Estimated by a model fitted to DFT

Crystal	Theory	Remark	Ideal work of separation (W_sep) [J m⁻²]
CrB-type TaB (010)/rhombohedral RbLuO2 (10-14)	ML-r2SCAN+rVV10	this method failed a lab check: work of separation	1.7